At the ML-DFT (r2SCAN) level, hexagonal Yb-Zn-Pb compound YbZnPb (space group P6_3mc) shows an electron-phonon resistivity at 300 K of 33.2 uOhm cm.
At the ML-r2SCAN+rVV10 level, glassy Ge17Si11As41Se31 (remark: a learned potential made the glass) shows a formation energy relative to the pure elements of -0.07 eV/atom.